Within ML-r2SCAN, InGa2AlO6 (Pna2_1) is found to have an E_f of -2.3 eV/atom.
AlSiMgOx glass (Al:Si:Mg = 70:25:5) was studied in ML-r²SCAN with HSE06's shift (remark: a learned potential made the glass; this method failed a lab check), where its predicted optical band gap (Tauc) equals 5.8 eV.
Within ML-r²SCAN+rVV10, KCe3Cu6Te11 (R-3) is found to have a predicted bandgap energy of 0.0 eV.
Within ML-r²SCAN+rVV10, LiHgSe (C2/m) is found to have a hole effective mass of 0.6 m_0.